Rough figures, taken from calculations and perturbed at random.

Turning to Cl as an interstitial at the interface of AlAs on GaAs(001) (1.56×10¹⁴ per cm²), the approximate r2SCAN meta-GGA energy relative to the main interface site (as an interstitial, in the interior of AlAs) amounts to about 0.07 eV.
The approximate r2SCAN meta-GGA energy relative to the main interface site (as an interstitial, in the interior of Si0.75Ge0.25) for interstitial Cl at the Si/Si0.75Ge0.25(001) interface (1.66 × 10¹⁴ atoms per square centimeter) (remark: the alloy is an ordered stand-in) is about 0.0 eV.
Our approximate HSE06 hybrid DFT estimate of the energy relative to the main interface site (in place of Ge, in the interior of Si0.5Ge0.5) for P incorporated on Ge or Si sites at the boundary between the Si0.5Ge0.5 layer and the underlying Si(001) (1.69 × 10¹⁴ atoms per square centimeter) (remark: the alloy is an ordered stand-in) is about 0.13 eV.
Method: approximate r2SCAN meta-GGA; property: energy relative to the main interface site (in place of Si, in the interior of Si); structure: a substitutional S impurity (Ge or Si site) at the Ge-on-Si(001) interface (1.69 × 10¹⁴ atoms per square centimeter); value: 0.02 eV.
Property: energy relative to the main interface site (in place of Si, in the second atomic layer of Si); system: As in place of Ge or Si at the interface of Si0.5Ge0.5 on Si(111) (1.95×10¹⁴ per cm²) (remark: the alloy is an ordered stand-in); approximate r2SCAN meta-GGA value: about 0.04 eV.
For In in place of Al or Ga at the interface of Al0.25Ga0.75As on GaAs(001) (1.56×10¹⁴ per cm²), the energy relative to the main interface site (in place of Ga, in the second atomic layer of Al0.25Ga0.75As) expected from approximate HSE06 hybrid DFT is -0.01 eV.
[approximate HSE06 hybrid DFT] The energy relative to the main interface site (as an interstitial, in the interior of Ge) for the Na interstitial at the interface between Ge and the Si(110) substrate (1.59 × 10¹⁴ atoms per square centimeter) is 0.0 eV.
Evaluating the energy relative to the main interface site (in place of Si, in the interior of Si0.5Ge0.5) for Ga incorporated on Ge or Si sites at the boundary between the Si0.5Ge0.5 layer and the underlying Si(111) (1.95 × 10¹⁴ atoms per square centimeter) (remark: the alloy is an ordered stand-in) with approximate HSE06 hybrid DFT gives -0.08 eV.
Applied to a substitutional N impurity (Ge or Si site) at the Ge-on-Si(001) interface (1.69 × 10¹⁴ atoms per square centimeter) (remark: another sort of site lies lower), approximate HSE06 hybrid DFT gives the energy relative to the main interface site (in place of Si, in the interior of Si) as about 0.0 eV.
The value we adopt for the approximate r2SCAN meta-GGA energy relative to the main interface site (in place of Ge, in the first atomic layer of Ge) of substitutional Tl on the Ge site at the GaAs/Ge(110) interface (1.46 × 10¹⁴ atoms per square centimeter) is about 0.03 eV.
Based on approximate HSE06 hybrid DFT, the energy relative to the main interface site (in place of Ge, in the interior of Si0.5Ge0.5) for Sb incorporated on Ge or Si sites at the boundary between the Si0.5Ge0.5 layer and the underlying Si(001) (1.69 × 10¹⁴ atoms per square centimeter) (remark: the alloy is an ordered stand-in) is estimated at about 0.1 eV.
Next is a substitutional Al impurity (Ge or Si site) at the Ge-on-Si(111) interface (1.95 × 10¹⁴ atoms per square centimeter), where approximate HSE06 hybrid DFT puts the energy relative to the main interface site (in place of Si, in the interior of Si) at 0.6 eV.
The approximate HSE06 hybrid DFT data give the energy relative to the main interface site (in place of Ge, in the interior of Ge) for a substitutional Ga impurity (Ge or Si site) at the Ge-on-Si(110) interface (1.59 × 10¹⁴ atoms per square centimeter) as -0.1 eV.
This section concerns Te in place of As at the interface of In0.25Ga0.75As on GaAs(001) (1.56×10¹⁴ per cm²), whose energy relative to the main interface site (in place of As, in the eighth atomic layer of GaAs) in approximate r2SCAN meta-GGA is 0.13 eV.
Density functional theory with approximate r2SCAN meta-GGA puts the energy relative to the main interface site (as an interstitial, in the interior of GaN) for F as an interstitial at the interface of Al0.25Ga0.75N on GaN(0001) (2.85×10¹⁴ per cm²) at 0.2 eV.
The approximate HSE06 hybrid DFT prediction for the energy relative to the main interface site (in place of Ge, in the second atomic layer of Ge) of a substitutional Be impurity (Ge or Si site) at the Ge-on-Si(001) interface (1.69 × 10¹⁴ atoms per square centimeter) is 0.0 eV.
